Machine-learning estimates, not calculations

{"compound": "tetragonal ZrO2", "system": "Ga_int carrying total charge +3", "method": "surrogate r2SCAN", "activation energy for migration [eV]": 1.93}